- NaBa₃InSbAsTe₂ (space group #14): ML-r2SCAN+rVV10 cohesive energy 3.8 eV/atom
- AgNaGe₂Te₃ (space group #198): ML-r2SCAN+rVV10 cohesive energy 3.1 eV/atom
- Ta₉Al₄IrPd₃ (space group #2): ML-r2SCAN cohesive energy 6.6 eV/atom
- C₄H₁₄F₂N₂OV (space group #15): ML-r2SCAN+rVV10 cohesive energy 4.1 eV/atom